Estimates, from a fitted model

Columns: ML-estimated elastic constant C11 [GPa]; ML-estimated Debye characteristic temperature [kelvin]; ML-estimated shear modulus [GPa]; ML-estimated melting temperature [K]
TiCoMn (space group Fm-3m): 219, 430, 72, 1555
RbHgI2: 21.3, 88, 5.3, 587
TlCaF₃: 94, 260, 24.6, 1107
Sn₀.₇Si₀.₃ (space group Fd3̄m): 88, 270, 30.7, 749
GaO: 140, 370, 38.1, 1619
Sr(HO)₂: 87, 340, 19.6, 1016
NaAs(HO₂)₂ (space group I4̄2d): 61, 340, 16.2, 713
Ni₃GaC₂ (space group P6₃/mmc): 293, 400, 68, 1223
ErAlIr: 189, 240, 43.6, 1915
EuTi0.95Ta0.05Br3: 43.0, 160, 12.0, 1068
BeRh: 333, 540, 110, 2192
Mn₀.₆₅Ni₀.₃₅: 144, 410, 65, 1430
Mn2.03Mg0.4Fe0.47Ca0.12Al1.98Si3O12 (space group Ia-3d): 312, 740, 97, 1713
K₃CeIn₂₀Ru₂Au₁₂: 108, 190, 28.6, 972
PtF₂: 133, 220, 24.1, 1049
Mn₀.₀₈Sn₀.₉₂O: 85, 270, 25.3, 1107
FeIrTe: 175, 210, 38.5, 1410
Te₃MoO₈: 87, 290, 29.7, 982
YB₅.₉₅O₀.₀₅: 455, 700, 78, 2562
LaZr₆GaFeGe₃: 191, 320, 61, 1796
Zn3In2Ge3O12: 228, 460, 61, 1753
Fe₂.₆₃Al₀.₁₇₁Sn₀.₀₀₉O₄: 305, 570, 72, 1742
K₃LiCr₂O₈: 52, 310, 14.1, 989
Nb0.44Mo0.56 (space group Im-3m): 377, 380, 85, 2483